Rough figures, taken from calculations and perturbed at random

approximate HSE06 gives C on O's site next to Mg on Hf's site in monoclinic HfO2 an energy of the +1/0 transition above the valence band top of 3.44 eV.
approximate HSE06 gives the In_Ga-V_Ga pair in beta-Ga2O3 (remark: In_Ga–v_Ga can rearrange into a lower defect) a CBM-referenced depth of ε(-1/-2) of 1.82 eV.